formula, functional, remark, predicted gap without tail states [eV]
"melt-quenched amorphous Se-Ge (26 at.% Ge, balance Se)", ML-hybrid DFT (HSE06), a learned potential made the glass, 2.39